# Learned estimates of DFT results (not simulated directly)

Crystal	Symmetry	System	Functional	Remark	Result
K$_{3}$ScF$_{6}$	P2$_{1}$/c	F$_{i}$	ML-HSE06	further charges may be stable	(+/0) level relative to the valence band maximum 0.76 eV
V/ZnO (000$\bar{1}$)	-	-	ML-r²SCAN with HSE06 band edges	this method failed a lab check	n-type barrier height -0.06 eV
Ni9Ge2Sb	P4/mmm	-	ML-r²SCAN	-	ħω_p 2.34 eV
Y4O4Te3	Amm2	(013) surface	ML-r²SCAN+U+rVV10	-	IP 4.37 eV